Machine-learning estimates for possibly hypothetical materials (not calculations):

glassy iron-silicon-boron (86 at.% Fe, 5 at.% Si and 9 at.% B) / ML-r²SCAN (remark: a learned potential made the glass) / formation energy per atom 0.0 eV atom⁻¹
CsCl-type LiTl (100) with an orthorhombic Cu3Ge (001) overlayer / ML-r²SCAN+rVV10 (remark: this method failed a lab check) / ideal work of separation 1.6 J m-2
GaCoGe2(01-11) (space group P-3m1, #164) / ML-r²SCAN / work function Φ 4.5 eV
Sb (0001) deposited on rhombohedral perovskite-type LaAlO3 (10−10) / ML-r²SCAN+rVV10 with HSE06 band edges / Ec − EF at the interface 2.2 eV
CaBi2O4 (space group Fd-3m), temperature: 300 / ML-r²SCAN / average lattice thermal conductivity κL at 300 K without isotope scattering (Boltzmann transport equation, r2SCAN) 3 W/m·K
NbAsO4 (space group C2/m) / ML-r²SCAN+U / hole effective mass 2.5 m_e
Ag2Eu2Ca (space group Cmmm, #65) / ML-r²SCAN / estimated bandgap 0.0 eV
P42/mnm GeO2(101) on Pbcn AlTaO4(001), fit 3 / ML-r²SCAN+rVV10 (remark: this method failed a lab check) / ideal work of separation 3.3 J m-2
Al0.25Ga0.75As0.5P0.5/Ga0.8125Al0.1875As heterostructure, pseudomorphic on InP(001) / ML-HSE06 + spin-orbit coupling (remark: this method failed a lab check) / VBM of Al0.25Ga0.75As0.5P0.5 relative to Al0.1875Ga0.8125As -0.1 eV
PtZr3Ge2 (space group P6/mmm, #191) / ML-r²SCAN (remark: without LO-TO splitting) / top zone-centre optical mode 256 1/cm
amorphous Sb72Al28 oxynitride with 24% N / ML-r²SCAN (remark: a learned potential made the glass) / formation energy per atom -1.7 eV atom⁻¹
ScCsO2 (space group I4/mcm, #140) / ML-r²SCAN / electronic part of the relative permittivity (εel) 3.3
Ho2Mo2N3 (space group C2/m) / ML-r²SCAN / Drude plasma energy ħΩ_p 3.0 eV
Pd2Ir7TlMg7F47 (space group R-3, #148) / ML-HSE06 / estimated bandgap 0.6 eV
Si25.2Ca10B4.8O45N15 glass / ML-r²SCAN+rVV10 (remark: a learned potential made the glass) / mass density ρm 2.6 g/cc
C30H18N6O4S12 (space group P-1, #2), neutral vacancy on the O sublattice, O-rich regime / ML-r²SCAN / E_f 2.2 eV